Ca2ZnN (#100) by ML-r2SCAN meta-GGA => vibrational Helmholtz free energy at 298 K -7 meV per atom